These calculated values have been blurred a little, so none is exact.

For N in place of Ge or Si at the interface of Si0.5Ge0.5 on Si(001) (1.69×10¹⁴ per cm²) (remark: another sort of site lies lower; the alloy is an ordered stand-in), the segregation energy (from the interior of Si) at the approximate hybrid DFT (HSE06) level of theory is -0.18 eV.
In approximate DFT (r2SCAN), the segregation energy (from the interior of Si0.5Ge0.5) associated with In in place of Ge or Si at the interface of Si0.5Ge0.5 on Si(001) (1.69×10¹⁴ per cm²) (remark: the alloy is an ordered stand-in) is 0.00 eV.
Estimated segregation energy (from the interior of Si) for an interstitial bromine impurity at the film-substrate interface of Si₀.₇₅Ge₀.₂₅ on Si(001) (0.84×10¹⁴ cm⁻²) (remark: the alloy is an ordered stand-in) (approximate DFT (r2SCAN)): about 0.06 eV.
As for Bi replacing As at the interface between Al₀.₂₅Ga₀.₇₅As and the GaAs(001) substrate (1.56×10¹⁴ cm⁻²), the segregation energy (from the interior of Al0.25Ga0.75As) with approximate hybrid DFT (HSE06) comes out at about -0.1 eV.
For the segregation energy (from the interior of Si) for Al substituting for Ge or Si at the Si₀.₇₅Ge₀.₂₅/Si(001) heterointerface (1.69×10¹⁴ cm⁻²) (remark: the alloy is an ordered stand-in), the approximate hybrid DFT (HSE06) value is -0.16 eV.
The segregation energy (from the interior of In0.5Al0.5As) for Se replacing As at the interface between In₀.₅Al₀.₅As and the In₀.₅Ga₀.₅As(001) substrate (1.44×10¹⁴ cm⁻²), according to approximate DFT (r2SCAN), is about -0.13 eV.
In this work, the segregation energy (from the interior of In0.5Ga0.5As) for Sb replacing As at the interface between In₀.₅Al₀.₅As and the In₀.₅Ga₀.₅As(001) substrate (1.44×10¹⁴ cm⁻²) at the approximate DFT (r2SCAN) level is 0.1 eV.
The predicted segregation energy (from the interior of Si) for Al substituting for Ge or Si at the Si₀.₇₅Ge₀.₂₅/Si(001) heterointerface (1.69×10¹⁴ cm⁻²) (remark: the alloy is an ordered stand-in), using approximate DFT (r2SCAN), is -0.20 eV.
